Values estimated by a neural network for known or invented materials (not first-principles results):

| compound | symmetry | system | method | vacancy-induced change in total magnetic moment [Bohr magnetons] |
|---|---|---|---|---|
| Ag4 Al4 Na5 | I4/m | V_Na^{×} | ML-r2SCAN meta-GGA | 0.001 |